Approximate values from a learned model for possibly hypothetical materials (not calculations):

We ran ML-r2SCAN meta-GGA on LaPd$_2$ (Pnma) and found that its ħω_p is 2.87 eV. When c-BN(110) with a CrB overlayer is calculated with ML-r2SCAN meta-GGA, the interface energy per unit area is 4.82 J m⁻².